| crystal | space group | theory | shear modulus [GPa] |
|---|---|---|---|
| InN3NdV | No. 44 | ML-DFT-PBEsol | 57 |
| MgN2Zn2 | No. 73 | ML-DFT (r2SCAN) | 70 |
| CeNb2O8Rb3 | No. 164 | ML-DFT (r2SCAN) | 18 |
| AgCs2GaIn2Te6 | No. 15 | ML-DFT (r2SCAN) | 8 |
| Ho3IMgO5 | No. 1 | ML-DFT (r2SCAN) | 41 |
| MgZnSi2As4 | P1 | ML-r2SCAN+rVV10 | 38 |
| Pa2In2B3I6 | Cmcm | ML-r2SCAN+rVV10 | 10 |
| CrLa2O12W2 | No. 2 | ML-r2SCAN+U | 23 |